These calculated values have been blurred a little, so none is exact.

The binding energy for neutral pair from neutral constituents (energy cost of separating the pair) that approximate hybrid DFT (HSE06) assigns to the complex formed by a Mg-for-Al substitution and a Mg-for-Al substitution in aluminum nitride (AlN) is about 0.1 eV.
The approximate hybrid DFT (HSE06) functional places the binding energy for neutral pair from neutral constituents (energy cost of separating the pair) for the complex formed by a H interstitial and a Se-for-As substitution in gallium arsenide (GaAs) at about 1.88 eV.
Going by approximate hybrid DFT (HSE06), the binding energy for neutral pair from neutral constituents (energy cost of separating the pair) for the complex formed by a Sn-for-Ga substitution and a Cd-for-Ga substitution in gallium nitride (GaN) should be about 3.61 eV.
The table lists the approximate hybrid DFT (HSE06) binding energy for neutral pair from neutral constituents (energy cost of separating the pair) for the complex formed by a Ge-for-Zr substitution and an Al-for-Zr substitution in monoclinic zirconia as about 0.70 eV.
The binding energy for neutral pair from neutral constituents (energy cost of separating the pair) obtained with approximate hybrid DFT (HSE06) for the complex formed by the In vacancy and a Se-for-P substitution in indium phosphide (InP) (remark: Se_P–v_In can rearrange into a lower defect; v_In(0) can rearrange into a lower defect; the host may rearrange around v_In(0); v_In can rearrange into a lower defect) is 2.07 eV.
